Calculated results with some random noise added

{"formula": "monoclinic HfO2", "case": "Al_Hf-Lu_Hf pair", "xc": "approximate HSE06", "remark": "the host may rearrange around Al_Hf–Lu_Hf(+1); a lower state of Al_Hf–Lu_Hf(+1) may be missing; the host may rearrange around Al_Hf(+1)", "binding energy at E_F = the host's own trapped hole's level [eV]": 1.73}